Compound & Method & Remark & Change in threshold voltage [V] \\
\hline
a-SiO2/a-HfO2 interface with Eu–Te oxide interlayer (cation ratio 50:50) & ML-DFT (r2SCAN) & a learned potential made the glass; this method failed a lab check; the HfO2 is largely crystalline & -0.588 \\
a-SiO2/a-HfO2 interface with Li–Nb oxide interlayer (cation ratio 75:25) & ML-DFT (r2SCAN) & a learned potential made the glass; this method failed a lab check; the HfO2 is largely crystalline & -0.805 \\
amorphous SiO2/HfO2 with an oxide layer of 50% Mo and 50% Sc & ML-DFT (r2SCAN) & a learned potential made the glass; this method failed a lab check; the HfO2 is largely crystalline & -0.162 \\
a-SiO2/a-HfO2 interface with Tl–Lu oxide interlayer (cation ratio 75:25) & ML-DFT (r2SCAN) & a learned potential made the glass; this method failed a lab check; the HfO2 is largely crystalline & -0.972 \\
amorphous SiO2/HfO2 with an oxide layer of 75% Nb and 25% Gd & ML-DFT (r2SCAN) & a learned potential made the glass; this method failed a lab check; the HfO2 is largely crystalline & -0.186 \\
a-SiO2/a-HfO2 interface with BiO_x interlayer (Bi dose 10.9×10¹⁴ cm⁻²) & ML-DFT (r2SCAN) & a learned potential made the glass; this method failed a lab check; the HfO2 is largely crystalline & -0.719 \\
a-SiO2/a-HfO2 interface with Gd–B oxide interlayer (cation ratio 75:25) & ML-DFT (r2SCAN) & a learned potential made the glass; this method failed a lab check; the HfO2 is largely crystalline & -0.365 \\
a-SiO2/a-HfO2 interface with Sr–Tl oxide interlayer (cation ratio 50:50) & ML-DFT (r2SCAN) & a learned potential made the glass; this method failed a lab check; the HfO2 is largely crystalline & -1.177 \\
a-SiO2/a-HfO2 heterostructure with a ternary oxide interlayer of 50 cation% Tc and 50 cation% Yb at a cation sheet density of 3.6×10¹⁴ cm⁻² & ML-DFT (r2SCAN) & a learned potential made the glass; this method failed a lab check; the HfO2 is largely crystalline & -0.175 \\
a-SiO2/a-HfO2 interface with Nd–Ta oxide interlayer (cation ratio 75:25) & ML-DFT (r2SCAN) & a learned potential made the glass; this method failed a lab check; the HfO2 is largely crystalline & -0.426 \\
a-SiO2/a-HfO2 interface with Nb–La oxide interlayer (cation ratio 75:25) & ML-DFT (r2SCAN) & a learned potential made the glass; this method failed a lab check; the HfO2 is largely crystalline & -0.280 \\
a-SiO2/a-HfO2 heterostructure with a ternary oxide interlayer of 50 cation% La and 50 cation% Ca at a cation sheet density of 10.9×10¹⁴ cm⁻² & ML-DFT (r2SCAN) & a learned potential made the glass; this method failed a lab check; the HfO2 is largely crystalline & -0.800 \\
a-SiO2/a-HfO2 interface with B–Ca oxide interlayer (cation ratio 75:25) & ML-DFT (r2SCAN) & a learned potential made the glass; this method failed a lab check; the HfO2 is largely crystalline & -0.463 \\
a-SiO2/a-HfO2 interface with UO_x interlayer (U dose 10.9×10¹⁴ cm⁻²) & ML-DFT (r2SCAN) & a learned potential made the glass; this method failed a lab check; the HfO2 is largely crystalline & -0.257 \\
a-SiO2/a-HfO2 interface with B–Pr oxide interlayer (cation ratio 75:25) & ML-DFT (r2SCAN) & a learned potential made the glass; this method failed a lab check; the HfO2 is largely crystalline & -0.330 \\
a-SiO2/a-HfO2 interface with BeO_x interlayer (Be dose 3.6×10¹⁴ cm⁻²) & ML-DFT (r2SCAN) & a learned potential made the glass; this method failed a lab check; the HfO2 is largely crystalline & 0.054 \\